Machine-learned estimates follow: all values approximate what the named method would give, and none is a calculation or measurement. Some random noise has been added.

In this work, the dopant segregation energy for an extra manganese atom between lattice sites in the interfacial region of YGa₂/Si (001) (remark: an idealized interface) at the surrogate r2SCAN level is -2.2 eV.
If you need the segregation energy (final minus initial energy as the dopant leaves the semiconductor interior for the best interface site) for bismuth at a site normally held by Si at the SiGe (001) face beneath a layer of IrSi (MnP type) (remark: an idealized interface), surrogate r2SCAN gives about -0.63 eV.
Property: binding energy of the complex for neutral defects (energy cost of separating the pair); system: the Fe_i-Pt_i complex in zinc blende ZnSe; surrogate HSE06 value: 1.38 eV.
The complex binding energy (energy cost of separating the pair) for neutral defects obtained with surrogate HSE06 for a complex of Zn on the Al site and a H interstitial defect in zinc-blende AlAs is 2.4 eV.
For one hafnium atom in an interstitial position trapped by the vacancy-dopant cluster Ga2V in diamond cubic silicon (Fd-3m), surrogate HSE06 gives the capture energy (drop in energy on adding one neutral interstitial to the neutral cluster) as about 2.6 eV.
We report the surrogate r2SCAN+rVV10 separation energy per unit area (after relaxation, impurity kept on the side that minimizes the energy) for Pt (111) on andalusite-type Al₂SiO₅ (001) with titanium at 0.94 monolayer coverage trapped beneath the film (remark: this method failed a lab check: a work of adhesion's change between two substrates) as about 1.5 J m⁻².
We report the surrogate r2SCAN+rVV10 interfacial work of separation for Ti (0001) on orthorhombic perovskite-type LaScO₃ (010) with 6.1e14 sulfur atoms per square centimetre between them (remark: this method failed a lab check: a work of adhesion's change between two substrates) as 1.7 J m⁻².
Surrogate HSE06 pairing energy (> 0 is attractive) for neutral pair from neutral constituents for Pt on Si's site next to Zn on Si's site in zinc-blende SiGe (F-43m, an ordered alloy): about 0.1 eV.
